Predictions of a model fitted to DFT for possibly hypothetical materials (not calculations).

crystal  symmetry  theory  remark  highest zone-center phonon [cm-1]
KTl4In5Se10  P-4m2, No. 115  ML-r2SCAN+rVV10  without LO-TO splitting  226
Cu2FeAlRh2O7  R3m, No. 160  ML-r2SCAN+U  without LO-TO splitting  709
Nb4AuC2  Cmcm, No. 63  ML-r2SCAN  without LO-TO splitting  643
Na5Al3F14  P4/mnc  ML-r2SCAN  without LO-TO splitting  730
Li2SnTe2P6  Pnma, No. 62  ML-r2SCAN+rVV10  without LO-TO splitting  453
Zr3GeC2Se  Pm-3m, No. 221  ML-r2SCAN  without LO-TO splitting  554
Cu2AlBPd4  I-42m  ML-r2SCAN+rVV10  without LO-TO splitting  490
La5Gd6Ta3O24  P31m, No. 157  ML-r2SCAN  without LO-TO splitting  767
Zn8Hg12Pd5O30  Pc, No. 7  ML-r2SCAN0  without LO-TO splitting  690
Lu2O2(CO3)  C2/c  ML-r2SCAN  without LO-TO splitting  1580
Sr2Mn(BO3)2  C2/m  ML-r2SCAN+U  without LO-TO splitting  1266
AmSc4Tc2O9  Cc  ML-r2SCAN  without LO-TO splitting  668